Estimates, from a fitted model

Columns: ML-estimated fundamental gap [eV]; ML-estimated ΔH_f [eV atom⁻¹]; ML-estimated atomic volume Ω [Å³]; ML-estimated thermal expansion coefficient [10⁻⁶/K]
InO₆PSr₁.₉₆Ca₀.₀₄ = 4.69 -2.88 12.37 9.6
I4/mmm CaFe1.94Ru0.06As2 = 0.32 -0.58 17.21 16.9
Fe₂Mn₀.₉₄Ru₀.₀₆O₄ (iron manganese ruthenium oxide) = 1.51 -1.80 10.91 8.5
P2₁ FeK₂Se₈Si₃ = 2.06 -0.83 27.1 17.7
Ga₀.₂₈La₀.₇₂As (gallium lanthanum arsenide) = 0.38 -1.31 25.6 12.6
Ba₆CaMoO₁₂Pt = 2.15 -2.68 16.44 13.2
Cu₄K₁₀S₁₇Si₄ = 2.73 -1.15 24.6 25.3
GeH₄Mn₂O₆ = 3.80 -1.61 9.58 11.8